Learned estimates of DFT results for known or invented materials

Crystal, Method, Remark, Density [g/cm³]
amorphous Nb82Y18 oxide, ML-r2SCAN+rVV10, a learned potential made the glass, 4.52